ZnIn3Sn (P21/c, monoclinic) by ML-r2SCAN -> Drude plasma frequency 5.77 eV
GaAs–Hg0.3125Mg0.6875S heterointerface on a (001) GaP substrate by ML-HSE06 + SOC (remark: this method failed a lab check) -> VBO (GaAs relative to Hg0.3125Mg0.6875S) 1.68 eV
Ga4HfO8 (C2/m, monoclinic), Ni atom occupying a Ga lattice site (Ni_Ga) by ML-HSE06 (remark: further charges may be stable) -> donor level (+/0) above E_v 0.97 eV
Ba2SnO4 (Amm2), (302) surface by ML-r2SCAN -> IP 4.08 eV
VIr3PdSe7 (R32, rhombohedral) by ML-HSE06 -> predicted VBM–CBM gap 0.04 eV
Y3GaSn3 (C2/m, monoclinic) by ML-r2SCAN -> Drude plasma frequency 2.29 eV
Y2Zn2O5 (Pca21), (010) surface, from the bulk band edges by ML-r2SCAN -> IP 5.78 eV
Ag (Fm-3m), dilute Cr solute by ML-r2SCAN -> enthalpy of solution from the pure element 0.70 eV
Ti3Co4Ir6Ru (C2/m, monoclinic), (100) slab by ML-r2SCAN -> work function 4.65 eV
Ca contact on GaAs(001) by ML-r2SCAN -> interfacial energy per unit area (γ_int) -3.40 J/m²
Zr5Si3 contact on c-BN(001) by ML-r2SCAN with HSE06 band edges (remark: this method failed a lab check) -> Schottky barrier to the conduction band 3.13 eV
FrSr(BAt4)3 (P21212, orthorhombic) by ML-r2SCAN -> conduction-band effective mass 0.87 mₑ
Pb2AsP2Se (P21212, orthorhombic) by ML-r2SCAN -> bulk modulus 29.8 GPa
Ba6AlGaO10 (P1, triclinic), (20-1) slab, from the bulk band edges by ML-HSE06 -> IP 4.42 eV
Zr8Ge7MoO32 (I-4, tetragonal) by ML-r2SCAN -> ε_elec from r2SCAN 4.73
Lu3Y (P63/mmc), (10-10) surface by ML-r2SCAN -> work function 3.37 eV
Ca8PaZn4In18Ru2 (I4/mmm), (112) surface by ML-r2SCAN -> surface energy σ 0.83 J/m²
Ir8MnS8 (Fm-3m, cubic) by ML-HSE06 -> predicted VBM–CBM gap 0.42 eV
crystalline YZrN2 gate on amorphous ZrO2 by ML-r2SCAN (remark: a learned potential made the glass) -> work of separation W_sep without relaxation 2.64 J/m²
Fd-3m Ca2Ta2O7(110) on Fd-3m Si(100), fit 3 by ML-r2SCAN+rVV10 (remark: this method failed a lab check) -> ideal work of separation 1.17 J/m²
amorphous MgAlSiOx (Mg:Al:Si = 58:26:16) by ML-r2SCAN (remark: a learned potential made the glass) -> ΔE_f -2.94 eV/atom
Ti(0001)–h-BN monolayer interface by ML-r2SCAN+rVV10 with HSE06 band edges (remark: this method failed a lab check) -> Schottky barrier to the conduction band 1.91 eV
CdS2 (Pa-3), N on S's site by ML-HSE06 (remark: further charges may be stable) -> acceptor level (0/-) above E_v 0.41 eV
FrAg2Sb (Pmmn, orthorhombic) by ML-HSE06 -> predicted VBM–CBM gap 0.64 eV
CoAlGe2 (Pmmn), neutral Al vacancy, Al-rich by ML-r2SCAN -> defect formation enthalpy ΔH_f 1.15 eV
ZrN(100)–SnSe monolayer interface by ML-r2SCAN+rVV10 with HSE06 band edges (remark: this method failed a lab check) -> Schottky barrier to the conduction band 0.18 eV
CsHGe2O4 (P21/c, monoclinic), (010) slab, from the bulk band edges by ML-r2SCAN+rVV10 -> IP 5.63 eV
amorphous SiO2/HfO2 with a mixed-oxide dipole layer (75% Li, 25% Te) by ML-r2SCAN (remark: a learned potential made the glass; this method failed a lab check; the HfO2 is largely crystalline) -> threshold voltage shift -0.940 V
amorphous Ge–Te–Se (22 at.% Ge, 19 at.% Te and 59 at.% Se) by ML-r2SCAN+rVV10 (remark: a learned potential made the glass) -> material density 4.49 g cm⁻³
Ca4FeSn11H12O4 (P-1, triclinic) by ML-r2SCAN+rVV10 -> conduction-band effective mass 0.60 mₑ
LiTaFeRh (F-43m, cubic) by ML-HSE06 -> predicted VBM–CBM gap 0.00 eV
amorphous SiO2/HfO2 stack with an oxide layer whose cations are 50% gadolinium and 50% lanthanum at a combined areal density of 10.9×10¹⁴ cm⁻² by ML-r2SCAN (remark: a learned potential made the glass; this method failed a lab check; the HfO2 is largely crystalline) -> threshold voltage shift -0.561 V